Crystal; Symmetry; Method; ε′(633 nm)
Ni2Ga9Mg; P6/mmm, No. 191; ML-r2SCAN; -21.4
CuPd2Ge4; R-3m, No. 166; ML-r2SCAN; -13.0
Al3FeMn2; P4/mmm, No. 123; ML-r2SCAN; -0.6
LaMn2Zn4; R-3m, No. 166; ML-r2SCAN; -5.6